Approximate values from a learned model for real and hypothetical materials.

Calculations on O<sub>6</sub>PbRb<sub>4</sub>Ti (space group C2/m) with ML-r2SCAN+U yield an E<sub>f</sub> of -1.96 eV atom⁻¹.